| Crystal | Symmetry | Theory | Estimated band gap [eV] |
|---|---|---|---|
| Cd9GeIn14S32 | R3m | ML-hybrid DFT (HSE06) | 1.32 |
| FSe4Tc3 | P-1 | ML-hybrid DFT (HSE06) | 1.31 |
| EuKS2 | P63/mmc | ML-hybrid DFT (HSE06) | 1.14 |
| FeGe(PO4)2 | P21/m | ML-hybrid DFT (HSE06) | 2.93 |
| Ca16BiRu7O31F | P1 | ML-PBE0 | 1.98 |
| K3LiO4Os | C2/c | ML-hybrid DFT (HSE06) | 2.28 |
| Cu4GeSb10 | R3m | ML-hybrid DFT (HSE06) | 0.00 |
| GaRbTe2 | I4/mcm | an ML model of an optimally tuned hybrid with spin-orbit coupling | 1.85 |